* LiF(110)–Sb(0001) interface: ML-r2SCAN+rVV10 (remark: this method failed a lab check) work of separation 0.23 J/m²
* KH2C10O8S4 (P-1): ML-r2SCAN meta-GGA shear modulus 6.6 GPa
* In0.625Al0.25Ga0.125As0.4375Sb0.5625/Ga0.5Al0.5Sb heterostructure, pseudomorphic on In0.875Al0.125As(001): ML-HSE06 + spin-orbit coupling (remark: this method failed a lab check) electron barrier from the first layer into the second 0.63 eV
* Sb5Te (C2/m), (201) surface: ML-DFT (PBEsol) work function 4.39 eV
* HoB4 (holmium tetraboride) (P4/mbm), (111) face: ML-RPBE adsorption energy of S by RPBE -1.97 eV
* P42/mnm MoO2(100) on P3121 Te(10-10): ML-r2SCAN+rVV10 (remark: this method failed a lab check) work of separation 0.26 J/m²
* Fe2 Sn4 Y3 (P-1): ML-r2SCAN meta-GGA plasma frequency 1.83 eV
* Fe(110)/ML WSSe (Se side down) junction: ML-r2SCAN+rVV10 unrelaxed work of separation 1.19 J/m²